Estimates for ideal, clean interfaces

With ML-r2SCAN+rVV10, we obtain for ZrSiSe (001) with a WN (0001) overlayer a work of separation of 1.7 J/m².